Estimated by a model fitted to DFT

formula	theory	work of separation [J/m²]
anti-ThCr2Si2-type La2BiO2(103) with a face-centered cubic Ni(100) overlayer	ML-estimated r2SCAN+rVV10	1.95
Pm-3m SrMg(100) on Fm-3m Ir2P(100)	ML-estimated r2SCAN+rVV10	3.65
rhombohedral LaCuO3(11-20) with a cubic TmMg(110) overlayer	ML-estimated r2SCAN+rVV10	7.09
CsCl-type ThTe(110) with a rhombohedral LaCuO3(11-20) overlayer	ML-estimated r2SCAN+rVV10	5.86